These calculated values have been blurred a little, so none is exact.

Entry for C on N's site next to Hf on Si's site in β-Si3N4 (P63/m) (remark: some electrons of C_N–Hf_Si(-2) may be the host's own): approximate PBE0 (2-/-) charge transition level above the VBM = about 5.63 eV.
Modelling the complex formed by a F-on-O substitution and a Li-on-Mg substitution in magnesium oxide (Fm-3m) with approximate HSE, one finds that the association energy (isolated defects minus complex) for neutral defects is 6.93 eV.
If approximate r2SCAN+rVV10 is used for P-3m1 PdTe2(0001) on I-43d Bi4Ge3O12(110) (remark: this method failed a lab check: work of separation), the resulting work of separation W_sep is about 0.43 J/m^2.
Here the conduction band offset (BaHCl relative to MgSe2) for PbFCl-type BaHCl (001) on a cubic MgSe2 (100) substrate is given by approximate r2SCAN+rVV10 with HSE06 band edges as about 0.01 eV.
With the approximate HSE06 + SOC functional, the segregation energy relative to the bulk for the Ga-doped a-Ti0.50(Si,Ge)0.50/Si0.5Ge0.5 contact (sample 10, dopant on Ge site 3 in plane 3, with 2 Ge and 2 Si neighbors) works out to -0.65 eV.
Result for the complex formed by Be at a substitutional site and O at a substitutional site in cubic diamond (carbon), approximate r²SCAN level, (0/+) charge transition level above the VBM: 0.11 eV.
In the case of the Mg-for-Ga or Mg-for-In substitution at the heterointerface of In0.25Ga0.75N on (0001)-oriented GaN (2.85×10¹⁴ cm⁻²), the dopant energy at the interface relative to that in bulk GaN from approximate HSE is about -0.14 eV.
The approximate r²SCAN functional places the dopant energy at the interface relative to that in bulk InP for the Se-for-As or Se-for-P substitution at the heterointerface of In0.5Ga0.5As on (001)-oriented InP (1.43×10¹⁴ cm⁻²) at 0.0 eV.
The value we adopt for the approximate r²SCAN E(d = 5.91 Å) − E(nearest pair) for q = -2 (lowest found) of Cd on In's site next to Cd on In's site in zinc-blende InP (F-43m) is 0.05 eV.
With the approximate HSE functional, the association energy (isolated defects minus complex) for EF at the CBM for the complex formed by a Ca-on-Al substitution and a Mg-on-Al substitution in 2H-aluminum nitride works out to about -0.46 eV.
In this work, the valence band offset (MoSe2 relative to LaOBr) for a LaOBr/MoSe2 van der Waals heterostructure (remark: this method failed a lab check: barrier for holes) at the approximate r2SCAN+rVV10 with HSE06 band edges level is 2.5 eV.
When Al0.125Ga0.875As0.5625Sb0.4375/In0.1875Ga0.8125As0.625Sb0.375 on InP(001) is treated with approximate HSE06 + SOC, the valence band offset (Al0.125Ga0.875As0.5625Sb0.4375 relative to In0.1875Ga0.8125As0.625Sb0.375) is about 0.03 eV.
This section concerns P substituting for Ge or Si at the interface of Ge grown on Si0.25Ge0.75(001) (1.59×10¹⁴ cm⁻²) (remark: the alloy is an ordered stand-in), whose dopant energy at the interface relative to that in bulk Si0.25Ge0.75 in approximate r²SCAN is 0.0 eV.
For a system consisting of the Fe-for-Ga or Fe-for-In substitution at the heterointerface of In0.5Ga0.5As on (001)-oriented InP (1.43×10¹⁴ cm⁻²), the approximate r²SCAN dopant energy at the interface relative to that in bulk In0.5Ga0.5As is about -0.02 eV.
